A fitted model's guesses for real and hypothetical materials (not calculations):

the Zr-Ni-Ga compound ZrNi$_{2}$Ga$_{2}$ (space group #129) was studied in ML-r²SCAN, where its interband ε2 (1.25 eV) equals 23.2.

Within ML-r²SCAN, the La-Ir-Pd-Zn compound La$_{2}$IrPdZn (space group #129) is found to have an interband ε2 (1.25 eV) of 26.8.

Within ML-r²SCAN, Y$_{4}$Co$_{3}$Ni$_{3}$P$_{9}$S$_{3}$ (space group #1) is found to have an interband ε2 (1.25 eV) of 12.6.

Mg$_{5}$Zr$_{2}$Ga$_{5}$CoRu (space group #139) was studied in ML-r²SCAN, where its interband ε2 (1.25 eV) equals 32.3.

Zr$_{7}$Zn$_{2}$Mo$_{3}$N$_{11}$ (zirconium zinc molybdenum nitride) (space group #213) was studied in ML-r²SCAN, where its interband ε2 (1.25 eV) equals 29.8.

Y6Si2CeSe3 (space group C2/m) was studied in ML-r2SCAN+rVV10, where its interband ε2 (1.25 eV) equals 12.5.

the Sr-Pd compound Sr$_{2}$Pd (space group #164) was studied in ML-r2SCAN+rVV10, where its interband ε2 (1.25 eV) equals 20.2.

the Sr-Au-Sn compound Sr$_{3}$Au$_{2}$Sn$_{3}$ (space group #63) was studied in ML-r²SCAN, where its interband ε2 (1.25 eV) equals 14.5.

Cu5Te3 (space group P-43m) was studied in ML-r2SCAN+rVV10, where its interband ε2 (1.25 eV) equals 3.58.

Within ML-r²SCAN, Fe2MgGe2 (space group P4/mbm) is found to have an interband ε2 (1.25 eV) of 26.1.

RhNi2Al (space group P63/mmc) was studied in ML-r²SCAN, where its interband ε2 (1.25 eV) equals 38.8.

Within ML-r²SCAN, the In-Co-Ni compound In$_{6}$Co$_{3}$Ni (space group #157) is found to have an interband ε2 (1.25 eV) of 26.8.